# ML estimates (not simulated directly)

Calculations on the (101) surface of Sr9V3Ge4O7 in C2/m with ML-DFT (r2SCAN) yield a work function of 2.48 eV.
With ML-r2SCAN+rVV10, we obtain for a-H0.51B0.34N0.15 (density 3.048 g/cm³) (remark: a learned potential made the glass) a formation energy of -0.01 eV per atom.
Calculations on BAs (001) covered by IrGe with ML-DFT (r2SCAN) yield a specific interface energy γ_i of 0.85 J m⁻².
With ML-r2SCAN+rVV10, we obtain for a-Sn0.49Zn0.36B0.15O1.565 (remark: a learned potential made the glass) a mass per unit volume of 5.84 g cm⁻³.